{"compound": "melt-quenched amorphous Si-La-O-N (cation ratio Si:La = 69:31, N/(N+O) = 0.39)", "method": "ML-DFT (r2SCAN)", "remark": "a learned potential made the glass", "predicted bandgap energy with band tails included [eV]": 3.2}